Rough figures, taken from calculations and perturbed at random

Calculations on the H–F complex (H_i–F_i) in gallium(III) nitride with approximate hybrid DFT (HSE06) (remark: F_i–H_i(+2) can rearrange into a lower defect; F_i–H_i can rearrange into a lower defect) yield a transition level ε(2+/+) measured from the VBM of -0.02 eV.

With approximate DFT (r2SCAN), we obtain for diffusion of the F_O-v_O complex in polar orthorhombic hafnia (q=+1) (remark: At the highest saddle the closed shell isn't the lowest electronic state; If the spin changes on the way, to 2 unpaired electrons, the barrier in r2SCAN could be as low as 2.42 eV; If the spin changes on the way, to 2 unpaired electrons, the barrier in HSE06 could be as low as 2.57 eV; In r2SCAN, in the smaller cell, this record's own spin lies at only 1.73 eV at the highest saddle of the path with 2 unpaired electrons) an energy barrier for migration along [0 0 1] of 2.14 eV.

Calculations on Sc on Si's site next to Si on C's site in 4H-SiC (space group P63mc) with approximate hybrid DFT (HSE06) yield an Eb (> 0 is attractive) for (Sc_Si–Si_C)^{•••} formed from Sc_Si^{×} + Si_C^{•} + 2 h⁺ of 3.09 eV.

Calculations on interstitial O next to interstitial O in HfZrO4 (space group Pc) (an ordered alloy) with approximate hybrid DFT (HSE06) yield an Eb (> 0 is attractive) for (O_i–O_i)^{×} formed from O_i^{×} + O_i^{×} of 0.25 eV.

With approximate hybrid DFT (HSE06), we obtain for diffusion of the Be_Mg-v_Mg complex in magnesia (q=-2) a 3D migration barrier of 2.05 eV.

With approximate hybrid DFT (HSE06), we obtain for Ca on Zr's site next to Si on Zr's site in monoclinic ZrO2 (space group P21/c) (remark: the host may rearrange around Ca_Zr–Si_Zr(0)) a transition level ε(0/2-) measured down from the CBM of 3.76 eV.